Machine-learning estimates, not calculations

{"formula": "cubic ScPt(111) on top of triclinic In4Sn3O12(001)", "xc": "ML-predicted r2SCAN+rVV10", "remark": "this method failed a lab check: work of separation", "work of separation [J m-2]": 3.45}